Estimates from a network trained on simulations (not first-principles results).

## amorphous As30Se70
an ML model of a learned potential results
mass density: 4.22 g/cm3

## La24CoIr7O48 [P-1]
ML-DFT-r2SCAN results
ΔEf: -2.99 eV atom⁻¹

## V [Im-3m], dilute Sn solute
ML-DFT-r2SCAN results
solution energy relative to the elemental solute: -0.46 eV

## W₁₅As₁₂Se₅₅S₁₈ glass
ML-DFT-r2SCAN results
remark: a learned potential made the glass
DC dielectric constant: 9.9

## HgIn₂Se₃ [P3m1]
ML-r²SCAN+rVV10 results
estimated band gap Eg: 0.12 eV

## Si₀.₄₈Ta₀.₄₇Ti₀.₀₅O₁.₉₁₆N₀.₂₁₃ glass
an ML model of a learned potential results
mass density: 4.63 g/cm3

## Be₄Se₃Br₂ [I4̄m2]
ML-DFT-HSE06 results
estimated band gap Eg: 4.10 eV

## ZnCoGe2O6 [C2/c]
ML-HSE06, on the structure from r²SCAN+U results
electronic contribution to the dielectric constant: 3.52

## (GeO₂)₀.₈₉(SiO₂)₀.₁₁ glass
ML-DFT-r2SCAN results
remark: a learned potential made the glass
DC dielectric constant: 5.37

## Mg₂Rh₂LaSn₅ [P4/mbm], rhodium–tin anti-site defect pair, charge: 0
ML-DFT-r2SCAN results
energy required to interchange two atoms on nearby lattice sites: 1.68 eV

## GaAs₁₋ₓSbₓ (x = 0.5625)/Hg₀.₂₅Mg₀.₇₅S₀.₃₁₂₅Se₀.₆₈₇₅ (substrate: InP(001))
ML-HSE06 with spin–orbit coupling results
remark: this method failed a lab check
band offset CBM(second layer) − CBM(first layer): -0.16 eV

## Nb₃Ir in contact with Ge(001)
ML-r²SCAN with HSE06 band edges results
remark: this method failed a lab check
n-type SBH: 0.51 eV

## CsNb₁₆Si₄Te₁₆ [C2/m]
ML-r²SCAN+rVV10 results
bulk modulus K: 27.0 GPa

## AgTa on amorphous HfO2
ML-DFT-r2SCAN results
remark: a learned potential made the glass
ideal work of separation with unrelaxed surfaces: 0.97 J/m²

## As₂O₅ [Cc], substitutional F impurity at the O site, in the growth that favours it most
ML-r²SCAN with HSE06 band edges results
remark: further charges may be stable
defect formation energy with EF halfway between the VBM and CBM: 0.02 eV

## Hg0.25Zn0.75S0.5Te0.5/GaAs on InAs0.0625P0.9375(110)
ML-HSE06 with spin–orbit coupling results
remark: this method failed a lab check
band offset VBM(first layer) − VBM(second layer): -0.48 eV